At the ML-HSE06 level, As1 Sb4 Sr2 in No. 122 shows a predicted band gap of 0.00 eV.
According to ML-HSE06, CoAuGa2Te2Se2 in C2 has a predicted band gap of 1.09 eV.
According to ML-HSE06, Ag2 Cd1 S3 Zr2 in No. 6 has a predicted band gap of 0.00 eV.
According to ML-HSE06, Sr2RhSe3F in P21/c has a predicted band gap of 1.28 eV.
At the ML-HSE06 level, Mn3 O3 S2 Sr2 in No. 55 shows a predicted band gap of 3.26 eV.
According to ML-DD-RSH-CAM with spin-orbit coupling, Ca2 F5 Rb1 in No. 11 has a predicted band gap of 11.26 eV.
According to ML-G0W0 with spin-orbit coupling, Ga1 P3 Tl2 in No. 36 has a predicted band gap of 0.64 eV.
At the ML-HSE06 level, BaSrCo2O5 in Pbcm shows a predicted band gap of 2.90 eV.
At the ML-HSE06 level, Au2 Bi1 La2 Sb1 in No. 187 shows a predicted band gap of 0.00 eV.
According to ML-HSE06, SrAg2TiS4 in I-42m has a predicted band gap of 1.49 eV.
At the ML-HSE06 level, Hg1 K2 Nb2 O6 in No. 166 shows a predicted band gap of 3.01 eV.
At the ML-HSE06 level, Co1 Ga1 K10 O8 in No. 15 shows a predicted band gap of 2.79 eV.